Estimates from a network trained on simulations:

We ran ML-r2SCAN+rVV10 on PbTe(110) grown on MnF2(100) (remark: this method failed a lab check) and found that its ideal work of separation (W_sep) is 0.4 J/m^2.

We ran ML-r²SCAN on BaCoO2 (space group R-3m) and found that its predicted band gap Eg is 0.8 eV.

We ran ML-r2SCAN with HSE06's shift on Pb17S44Sb4Te35 glass (remark: a learned potential made the glass; this method failed a lab check) and found that its predicted Tauc bandgap Eg is 0.8 eV.

We ran ML-r²SCAN on Ca3Pt7B2 (space group R-3m) and found that its bulk modulus B0 is 155 GPa.

We ran ML-r²SCAN on Ge in W at 600 K and found that its grain boundary segregation free energy is -1.5 eV.

We ran ML-r2SCAN+rVV10 on Sr2SnSe4 (space group P2_1/m) and found that its E_form is -1.5 eV atom⁻¹.

When a Ni(111) coating on Ru-terminated caesium chloride-structured RuSi(111) is calculated with ML-r2SCAN+rVV10 (remark: this method failed a lab check), the separation work is 3.8 J/m^2.

When the N_O defect in Ca2PuO5 (space group C2/c) is calculated with ML-HSE (remark: further charges may be stable), the trap level Et − Ev (+/0) is 1.1 eV.

We ran ML-r2SCAN+rVV10 on Al2O3-HfO2-Ta2O5-TiO2 glass (28.9 mol% Al2O3, 14.1 mol% TiO2 and 12 mol% Ta2O5, balance HfO2) (remark: a learned potential made the glass) and found that its ρ is 6.5 g/cm^3.

We ran ML-r2SCAN+rVV10 with HSE06 band edges on BaSb2O6(11-20) with a cubic GaN(111)A overlayer and found that its valence band offset of GaN with respect to BaSb2O6 is 1.9 eV.

We ran ML-r²SCAN on SrRuRhGe2 (space group I-4m2) and found that its predicted band gap Eg is 0.0 eV.

We ran ML-r2SCAN+rVV10 with HSE06 band edges on Si(110) with a CdSnP2(110) overlayer, lattice match 2 and found that its valence band offset of CdSnP2 with respect to Si is -0.3 eV.

When HgGeF6 (space group R-3) is calculated with ML-r²SCAN, the CBM effective mass is 0.5 m_e.

We ran ML-r2SCAN+rVV10 on Bi0.76In0.24O1.5 glass (remark: a learned potential made the glass) and found that its ρ is 8.0 g/cm^3.

We ran ML-r2SCAN+D3 on amorphous Si49Sb7Se44 (remark: a learned potential made the glass) and found that its formation energy per atom is -0.2 eV atom⁻¹.

We ran ML-r2SCAN with HSE06 band edges on the CdS(000-1)–HfNi2Si2 interface (remark: this method failed a lab check) and found that its n-type SBH is 0.4 eV.